Task: estimate the ML-DFT-r2SCAN result for a film of NiBi2 on AlSb(110).
Answer: interfacial energy per unit area (γ_int) 0.44 J/m²

Q: What does ML-DFT-r2SCAN give for a film of CoSi2 on F-terminated diamond(111)?
A: The interfacial energy per unit area (γ_int) is -3.77 J/m².

Task: estimate the ML-DFT-r2SCAN result for a film of Pd2B on AlGaSb2(001).
Answer: interfacial energy per unit area (γ_int) 0.06 J/m²

Task: estimate the ML-DFT-r2SCAN result for Zr3Au on AlSb(001).
Answer: interfacial energy per unit area (γ_int) 0.19 J/m²